crystal; symmetry; system; theory; remark; result
CuZn(110)/spinel-type ZnAl2O4(001); -; -; ML-r2SCAN+rVV10 with HSE06 band edges; -; n-SBH 2.65 eV
orthorhombic Al20P12S3O9; Pmm2; -; ML-r2SCAN+rVV10; -; shear modulus 39.7 GPa
a-Ta0.55W0.28Si0.09Nb0.08O2.595; -; -; ML-r2SCAN+rVV10; a learned potential made the glass; mass density ρm 6.03 g cm⁻³
a-Ta0.48Bi0.31Ti0.15Ba0.06O2.025; -; -; ML-r2SCAN+rVV10; a learned potential made the glass; mass density ρm 7.51 g cm⁻³
monoclinic CdHg2Te3; Cc; S_{i} center; an ML model of the study of a defect (r2SCAN+rVV10, against HSE06's band edges); further charges may be stable; formation energy of the defect with the Fermi level at mid-gap, under growth conditions that favour it 1.56 eV
tetragonal Bi2YbO4Cl; P4/mmm; O_{Cl} center; ML-HSE06; further charges may be stable; E(0/1−) - E_VBM 1.14 eV
Ir2GaSb; Fm-3m; (311) surface; ML-r2SCAN; -; work function φ 4.62 eV
4H-SiC channel with an a-SiScO3 dielectric; -; -; ML-r2SCAN with hybrid band edges; "a learned potential made the glass; this method failed a lab check"; electron barrier height 1.75 eV